Estimates for ideal, clean interfaces

## YZn (100) [Pm-3m] on AcH2 (111) [Fm-3m]
surrogate r²SCAN+rVV10 results
work of separation: 1.73 J/m²

## F-43m NbRuSb(110) on Cmcm Gd3NbO7(100)
surrogate r²SCAN+rVV10 results
work of separation: 1.65 J/m²

## Mo2N (001) [I41/amd] on CuAl (001) [C2/m]
surrogate r²SCAN+rVV10 results
work of separation: 2.78 J/m²

## Ag (111) [Fm-3m] on Y3Ge5 (010) [Fdd2]
surrogate r²SCAN+rVV10 results
work of separation: 1.56 J/m²

## Cmce Ga(111) on I4/mmm SrGa4(101)
surrogate r²SCAN+rVV10 results
work of separation: 1.81 J/m²

## YPd3 (100) [Pm-3m] on TaNi3 (001) [Pmmn]
surrogate r²SCAN+rVV10 results
work of separation: 3.49 J/m²

## AgAlTe2 (101) [I-42d] on MgMoN2 (0001) [P63/mmc]
surrogate r²SCAN+rVV10 results
work of separation: 1.29 J/m²

## MoSi2 (101) [I4/mmm] on KBr (110) [Fm-3m]
surrogate r²SCAN+rVV10 results
remark: this method failed a lab check: work of separation
work of separation: 0.38 J/m²

## YSi (010) [Cmcm] on VTc (111) [Pm-3m]
surrogate r²SCAN+rVV10 results
work of separation: 3.19 J/m²

## Rh(001) on Ta2C(01−11) (anti-CdI2 structure)
surrogate r²SCAN+rVV10 results
remark: this method has passed no lab check, and failed one on pairs that react
work of separation: 5.08 J/m²

## CoSn (20-21) [P6/mmm] on TaO2 (100) [P42/mnm]
surrogate r²SCAN+rVV10 results
work of separation: 1.4 J/m²

## Ca (111) on an YAlO3 (010) (orthorhombic perovskite structure) substrate
surrogate r²SCAN+rVV10 results
remark: this method failed a lab check: a work of adhesion's change between two substrates
work of separation: 2.72 J/m²